These calculated values have been blurred a little, so none is exact

| crystal | symmetry | system | theory | remark | result |
|---|---|---|---|---|---|
| diamond cubic Si | Fd-3m | first-neighbour pair formed by the Se-on-Si substitution and Au substituting for Si | approximate HSE06 | - | binding energy (positive if they attract) (between neutral defects) 2.01 eV |
| YF3 | - | interstitial S atom [+2], orthorhombic | approximate HSE06 | - | migration enthalpy (along [0 1 0]) 1.12 eV |
| β-Ga2O3 | - | one Ti atom in place of a host Ga atom and a vacant O site side by side | approximate HSE06 | - | binding energy, neutral complex from neutral partners -0.25 eV |
| hexagonal La2O3 | - | nearest-neighbor pair of nitrogen at an oxygen site and substitutional fluorine on the oxygen sublattice | approximate HSE06 | F_O–N_O(+1) is lower with its parts further apart | E(+1/0) − E_VBM 1.84 eV |
| MgO | Fm-3m | Sc at a Mg site beside Li replacing a Mg atom | approximate HSE06 | - | location of ε(+1/0) above the valence band edge -0.14 eV |
| α-quartz SiO2 | - | Zr on the Si site paired with Zr replacing a Si atom | approximate HSE06 | - | pair binding energy at total charge +1 0.45 eV |
| 4H-SiC | - | substitutional Cl on the C site and one N atom in place of a host C atom side by side | approximate HSE06 | Cl_C–N_C(+4) may not be converged | energy of the +4/+3 transition above the valence band top 1.59 eV |
| monoclinic ZrO2 | P21/c | complex of substitutional C on the O sublattice and Mg substituting for Zr | approximate HSE06 | - | transition level below conduction band (+2/0) 2.39 eV |
| zinc-blende AlAs | F-43m | V_Al defect paired with an extra H atom between lattice sites at nearest-neighbour distance | approximate HSE06 | v_Al–H_i can rearrange into a lower defect | +1/0 thermodynamic level below the CBM 2.66 eV |
| α-Al2O3 | - | nearest-neighbour pair of the Y-on-Al substitution and Y occupying one Al site | approximate HSE06 | - | binding energy (positive if they attract) (Y_Al(0) + Y_Al(0) + e⁻ → Y_Al–Y_Al(-1)) 0.79 eV |
| zinc-blende GaP | F-43m | interstitial H | approximate HSE06 | - | (+1/-1) level measured from the valence band maximum 0.86 eV |
| bixbyite In2O3 | - | 1NN complex of Sn on the In sublattice with the W_In substitutional defect | approximate HSE06 | - | binding energy (positive if they attract) (Fermi level at the conduction band's bottom) -0.53 eV |
| monoclinic HfO2 | - | W on Hf's site next to interstitial O | approximate HSE06 | - | position of the 0/-1 level above the VBM 3.18 eV |
| wurtzite AlN | P63mc | one Ge atom in place of a host Al atom next to a single Y atom replacing Al | approximate HSE06 | the host may rearrange around Ge_Al–Y_Al(-2); some electrons of Ge_Al–Y_Al(-2) may be the host's own; a lower state of Ge_Al–Y_Al(-2) may be missing | binding energy (positive if they attract) (Ge_Al(-1) + Y_Al(0) + e⁻ → Ge_Al–Y_Al(-2)) 0.27 eV |
| WSe2 | - | diffusing S interstitials [0], bulk 2H | approximate r2SCAN | - | hopping barrier for long-range diffusion (within the (0 0 1) plane) 1.12 eV |
| zinc-blende ZnTe | - | P on Te's site next to interstitial H | approximate HSE06 | - | binding energy (positive if they attract) (P_Te(-1) + H_i(-1) → P_Te–H_i(-2)) -0.34 eV |